# Values estimated by a neural network (not first-principles results)

crystal & theory & remark & result \\
\hline
monoclinic As$_2$Te$_3$(001) deposited on hexagonal WSe$_2$(0001) & ML-r2SCAN+rVV10 with HSE06 band edges & - & hole barrier from As$_2$Te$_3$ into WSe$_2$ 0.3 eV \\
cubic InAs(110) deposited on cubic SrS(100) & ML-r2SCAN+rVV10 with HSE06 band edges & - & hole barrier from InAs into SrS 1.3 eV \\
C2/c NdNbO4(010) on C2/m As2Te3(201) & ML-r2SCAN+rVV10 with HSE06 band edges & 4f levels left out & hole barrier from NdNbO$_4$ into As$_2$Te$_3$ -3.0 eV \\
Pnma GeS(100) on P21/c Mg3P2O8(011) & ML-r2SCAN+rVV10 with HSE06 band edges & - & hole barrier from GeS into Mg$_3$P$_2$O$_8$ 3.9 eV \\